Estimates, from a fitted model

# ML-estimated formation enthalpy [eV/atom]; ML-estimated Debye temperature θ_D [kelvin]
Cu1 I2: -0.23 130
Bi0.5Sb0.5: -0.03 150
Ga1 H3: 0.17 260
Al0.15Gd0.85OF: -4.1 390
Fe3 Pt2 Si1: -0.36 310
Be2 Ho1 N4 Ta1: -1.4 500
Ge1 Rh3 (space group P6_3/mmc, #194): -0.36 340
Cs5 Mo3 O22 Re3: -2.0 200
Ge1 H4 O10 Se2: -1.1 350
Co2 Ge3 (space group Fdd2, #43): -0.16 390
Au2 In1: -0.16 160
NiSb2(H4O3)6: -1.1 410
Ba1.1Yb0.15F1.9: -3.9 250
Mg1 Rb3 Sb3 Se7: -0.8 160
Br9 Sb1 Y2: -1.6 130
F8 Sr3 (space group P2_1, #4): -3.6 340
Ru2 Y1: -0.26 260
CaHgBr2Cl: -1.7 140
Al1 Ca1 Ga1: -0.41 360
Fe1 Nb1 O8 Te2: -1.8 360
Cu0.7Sr0.3MnO3: -1.8 580
Cd3 Ho1: -0.33 210
Gd1 Pt1 Sn4: -0.63 220
Se3 Zr2: -1.6 280